Estimates, from a fitted model

# ML-estimated band gap [electronvolts]; ML-estimated bulk modulus K [GPa]
CsMgSb: 1.0, 19.9
CaCuC₄N₄: 4.0, 39.8
GeHgCu₁.₅Ag₀.₅S₄: 1.4, 71
ScCl0.13Br0.87: 0.69, 40.8
Zn0.64Co0.36O: 3.0, 147
Pb₀.₈₆Ge₀.₁₄Se: 0.25, 48.6
In2Ge3O9: 4.0, 114
Ba₃Hf₂Cd₆SN₈: 1.5, 91
K₄Cd(GeSe₃)₂ (space group C2): 2.4, 21.6
HErSe₂: 2.3, 40.6
Sn₀.₈Ge₁.₂P₂S₆ (space group P2₁/c): 2.2, 20.4
Na₅Mo₃Pb₆IO₂₁: 3.2, 38.7
Au2S4SnSr: 1.9, 29.8
Cr0.95Tb0.05VO4: 2.6, 85
Cd₂SnGeAs₄: 0.38, 65
Cd₀.₉Mn₀.₁S: 2.6, 61
In1.6168Ga0.1032As0.26S3: 2.2, 41.5
In₀.₂Ga₀.₆₅As₀.₃₅P₀.₈: 1.6, 71
Zr0.9Ti0.1Se3: 1.0, 41.6
Cs₃Sb₀.₃₃Dy₁.₆₇Cl₉: 4.6, 16.2
Pb₀.₉₆Ge₀.₀₄Se: 0.23, 52
Zr₀.₄Hf₀.₆IrSb: 1.8, 160
AlCuZrSe4 (space group I-4): 1.2, 44.5
SiAs₁.₉₈P₀.₀₂O₇: 5.3, 81
AsSbSe₅Zn₂: 1.5, 29.6
SnMo₃Br₄O₉: 2.0, 25.2
AgBiTe0.03S0.97Se: 0.62, 57
BiHg₃(TeBr₃)₂: 2.3, 18.7
cesium hexafluoroosmate(IV): 2.0, 19.6
SrBeSeO: 3.9, 66
Be2GaAgO4: 3.3, 174
Ba₁.₈Sr₀.₂AgSi₃ (space group Fddd): 0.23, 52